A fitted model's guesses for possibly hypothetical materials

Crystal, Method, Remark, n-SBH [eV]
α-In₂Se₃ monolayer (octahedral In down) contacted by TiC (100), ML-r2SCAN+rVV10 with HSE06 band edges, this method failed a lab check, -0.37
PdSe₂ monolayer contacted by Rh (110), ML-r2SCAN+rVV10 with HSE06 band edges, this method failed a lab check, 1.04
BiOBr monolayer contacted by Os (0001), ML-r2SCAN+rVV10 with HSE06 band edges, this method failed a lab check, -0.36
WSi₂N₄ monolayer contacted by Ca₂N, ML-r2SCAN+rVV10 with HSE06 band edges, this method failed a lab check, 0.20
ZrSe₃ monolayer contacted by Rh (111), ML-r2SCAN+rVV10 with HSE06 band edges, this method failed a lab check, 0.26
SnO monolayer contacted by Zr (0001), ML-r2SCAN+rVV10 with HSE06 band edges, this method failed a lab check, 1.61
SnS monolayer contacted by ZrSiS, ML-r2SCAN+rVV10 with HSE06 band edges, this method failed a lab check, 1.63
ZrSe₂ monolayer contacted by In (101), ML-r2SCAN+rVV10 with HSE06 band edges, this method failed a lab check, 0.21
BiOI monolayer contacted by VTe₂, ML-r2SCAN+rVV10 with HSE06 band edges, this method failed a lab check, 0.05
monolayer Bi2Se3 on TaC(100), ML-r2SCAN+rVV10 with HSE06 band edges, this method failed a lab check, -0.89
Bi₂Se₃ monolayer contacted by Ru (0001), ML-r2SCAN+rVV10 with HSE06 band edges, this method failed a lab check, -0.78
monolayer SnS2 on Rh(110), ML-r2SCAN+rVV10 with HSE06 band edges, this method failed a lab check, 0.61
ZrNCl monolayer contacted by Ti (0001), ML-r2SCAN+rVV10 with HSE06 band edges, this method failed a lab check, -0.23
GaSe monolayer contacted by Ni (111), ML-r2SCAN+rVV10 with HSE06 band edges, this method failed a lab check, 0.86
monolayer BiOI on Ni(100), ML-r2SCAN+rVV10 with HSE06 band edges, this method failed a lab check, -0.52
Bi₂Te₃ monolayer contacted by Zn (0001), ML-r2SCAN+rVV10 with HSE06 band edges, this method failed a lab check, -0.67
MoSe₂ monolayer contacted by TiN (100), ML-r2SCAN+rVV10 with HSE06 band edges, this method failed a lab check, 0.21
WSi₂N₄ monolayer contacted by TaN (100), ML-r2SCAN+rVV10 with HSE06 band edges, this method failed a lab check, 0.09
WSSe monolayer (Se side down) contacted by Sb (0001), ML-r2SCAN+rVV10 with HSE06 band edges, this method failed a lab check, 0.78
SnSe monolayer contacted by VS₂, ML-r2SCAN+rVV10 with HSE06 band edges, this method failed a lab check, 1.51
GaS monolayer contacted by ZrSiTe, ML-r2SCAN+rVV10 with HSE06 band edges, this method failed a lab check, 1.33
GeS monolayer contacted by Cu (111), ML-r2SCAN+rVV10 with HSE06 band edges, this method failed a lab check, 0.99
HfS₂ monolayer contacted by Au (110), ML-r2SCAN+rVV10 with HSE06 band edges, this method failed a lab check, 0.29
PtSe₂ monolayer contacted by NbS₂, ML-r2SCAN+rVV10 with HSE06 band edges, this method failed a lab check, 1.56